ML estimates for materials that may not exist.

Q: What does ML-r2SCAN give for a neutral C vacancy in ScZrCSe (P63mc) (C-rich)?
A: The E_form is 2.8 eV.

Q: What does ML-r²SCAN+rVV10 give for CsS(101) covered by MgIn₂S₄(100) (remark: this method failed a lab check)?
A: The work of interfacial separation is 0.5 J m⁻².

Task: estimate the ML-r²SCAN+rVV10 with HSE06 band edges result for InGaSb₂(100) [zincblende (110)] on ZrS₂(0001).
Answer: valence band offset ΔE_v (positive if lower in ZrS₂) 1.6 eV

Task: estimate the ML-r²SCAN+rVV10 result for the FeSi₂P₄(010) surface (Cm, monoclinic).
Answer: ionisation energy 5.3 eV

Q: What does ML-r2SCAN give for the Be₇FeAl₈Si₈N₂₄(001) surface (P1, triclinic)?
A: The ionisation energy is 4.0 eV.

Q: What does ML-HSE06 give for the (11-20) surface of CuScS2 (P63mc) (from the bulk band edges)?
A: The ionisation energy is 5.6 eV.

Q: What does ML-r²SCAN+rVV10 give for amorphous Ta53Ba29Ge10Ti8 oxide (remark: a learned potential made the glass)?
A: The modulus of elasticity in tension is 67 GPa.

Q: What does ML-r²SCAN with HSE06 band edges give for La3In on GaN(10-10) (remark: this method failed a lab check)?
A: The Schottky barrier Φ_n is 0.9 eV.